Machine-learning estimates

compound	functional	remark	φ_Bn [eV]
GdSi2 on Ga2AsSb(001)	ML-r2SCAN with HSE06 band edges	this method failed a lab check; 4f levels left out	0.0